Surrogate-model predictions for real and hypothetical materials (not simulated directly)

Hf3Ge [Pm-3m, No. 221] by ML-r2SCAN meta-GGA → hydrostatic bulk modulus 124 GPa
Nb2TeO2 [P21/m, No. 11] by ML-r2SCAN meta-GGA → hydrostatic bulk modulus 105 GPa
CaLa4Fe4Bi5Pt [Amm2] by ML-r2SCAN meta-GGA → hydrostatic bulk modulus 64 GPa
VGaSi [Pnma] by ML-r2SCAN meta-GGA → hydrostatic bulk modulus 132 GPa